Rough figures, taken from calculations and perturbed at random.

The short answer is that the approximate r2SCAN meta-GGA impurity segregation energy (interface minus bulk Si₀.₅Ge₀.₅) for Na as an interstitial at the interface of Si0.5Ge0.5 on Si(110) (0.6×10¹⁴ per cm²) (remark: the alloy is an ordered stand-in) is about 0.1 eV.
The upper bound on the 3D migration barrier that approximate r2SCAN meta-GGA assigns to La diffusing interstitially in SiC (silicon carbide) (P6₃mc, 4H, charge state +3) is 4.35 eV.
The table lists the approximate HSE06 (VASP, unrelaxed, spin orbit: False) electron injection barrier shift for the Sn-doped a-Ti₀.₃₃Si₀.₆₇/Si contact (sample 4, dopant on Si site 2 in plane 2, with 4 Si neighbors) as -0.20 eV.
The predicted charge-state transition level (2+/+) referenced to the VBM for Ge on Zr's site next to Ta on Zr's site in monoclinic ZrO2 (P21/c), using approximate r2SCAN meta-GGA, is 0.0 eV.
For a system consisting of substitutional Pb on Ge or Si sites at the Si₀.₅Ge₀.₅/Si(110) interface (impurity sheet density 0.6×10¹⁴ cm⁻²) (remark: the alloy is an ordered stand-in), the approximate r2SCAN meta-GGA band line-up shift (Si₀.₅Ge₀.₅ minus Si) is 0.0 eV.
The approximate r2SCAN with HSE06 band edges result for the barrier height ΦBn of Co2Si on Si(111), with segregated S (remark: this method failed its lab check) is about 0.39 eV.
If approximate r2SCAN meta-GGA is used for Zn in place of Al or Ga at the interface of Al0.25Ga0.75N on GaN(0001) (2.85×10¹⁴ per cm²), the resulting energy of partitioning from GaN into Al₀.₂₅Ga₀.₇₅N is 0.0 eV.
Within the approximate HSE06 hybrid DFT approximation, the E_mig for 3D diffusion for Au migration by the interstitial mechanism in InP (F-43m, zinc-blende, charge +1) takes the value about 0.7 eV.
Approximate r2SCAN meta-GGA | the Tc impurity in Mo at T = 400 K | lowest site segregation energy ΔE_seg | -0.70 eV
We consider the point defect Zr(Sc) in cubic scandium oxide, for which the approximate HSE06 hybrid DFT metastable charge-state transition level (0/-) under the CBM is about 0.67 eV.
Within the approximate HSE06+SOC approximation, the valence band offset (first layer relative to the second layer) for GaAsSb (Sb content 81.25%)/InAsSb (Sb content 6.25%), (001) orientation, at the in-plane lattice constant of InAs takes the value about 0.41 eV.
The approximate r2SCAN meta-GGA value of the impurity segregation energy (interface minus bulk Si₀.₇₅Ge₀.₂₅) for F as an interstitial at the interface of Si0.75Ge0.25 on Si(110) (0.6×10¹⁴ per cm²) (remark: the alloy is an ordered stand-in) is about 0.0 eV.
Checked the approximate HSE06 hybrid DFT charge-state transition level (2+/+) under the CBM for a B(Ga)-As(Ga) pair in cubic gallium arsenide and got 1.18 eV.
